Machine-learning estimates, not calculations

Crystal  Theory  Remark  Interfacial work of separation [J/m2]
film of R-3m strontium cyanamide (01-12) on P-3m1 actinium oxide (0001)  ML-predicted r2SCAN+rVV10  -  0.97
film of I4/mmm zirconium dihydride (112) on Fm-3m lead (100)  ML-predicted r2SCAN+rVV10  -  1.38
Fm-3m HfN(100) on P213 RuSi(110)  ML-predicted r2SCAN+rVV10  this method failed a lab check: work of separation  2.81
Pm-3m BaSnO3(100) on Pm-3m BaZrO3(100)  ML-predicted r2SCAN+rVV10  -  3.1
P-3m1 La2O2S(0001) on R-3m TlBiS2(0001)  ML-predicted r2SCAN+rVV10  -  0.29
film of P4/mmm titanium aluminide (110) on Fd-3m zinc gallate (110)  ML-predicted r2SCAN+rVV10  this method failed a lab check: work of separation  1.93
film of Fd-3m YNi2 (100) on P4/nmm PrSF (001)  ML-predicted r2SCAN+rVV10  this method failed a lab check: work of separation  1.76
film of P-62m Pt2Ge (10-10) on P63/m Nb3S4 (10-10)  ML-predicted r2SCAN+rVV10  -  1.94